Machine-learning estimates, not calculations

crystal & symmetry & case & functional & remark & result \\
\hline
monoclinic zirconia & - & O–Al defect pair (O_i–Al_Zr) & ML-predicted HSE06 & shallow levels aren't counted & acceptor ionization energy (0/1-) 1.52 eV \\
4H-silicon carbide & - & Zn–B defect pair (Zn_Si–B_Si) & estimated HSE06 & shallow levels aren't counted & triple acceptor level (2-/3-) above Ev 1.78 eV \\
α-quartz SiO2 & P3221 & As on Si's site next to interstitial Cu & estimated HSE06 & shallow levels aren't counted & triple donor level (3+/2+) above Ev 0.39 eV \\
wurtzite zinc oxide & P6_3mc, no. 186 & Sb–Na defect pair (Sb_Zn–Na_Zn) & estimated HSE06 & shallow levels aren't counted & double donor level (2+/1+) above Ev 1.94 eV \\
alpha-Al2O3 & R-3c & K on Al's site next to Te on O's site & estimated HSE06 & shallow levels aren't counted & acceptor ionization energy (0/1-) 2.97 eV \\
rutile (titanium dioxide) & - & Ta–P defect pair (Ta_Ti–P_O) & ML-HSE06 & shallow levels aren't counted & transition level (8+/6+) above Ev 1.28 eV \\
monoclinic hafnium oxide & - & Na–Na defect pair (Na_i–Na_i) & surrogate HSE06 & shallow levels aren't counted & transition level (2+/0) above Ev 5.16 eV \\
HfZrO4 & Pc & Sc on Hf's site next to interstitial Zr, an ordered alloy & ML-HSE06 & shallow levels aren't counted & triple acceptor level (2-/3-) above Ev 5.34 eV \\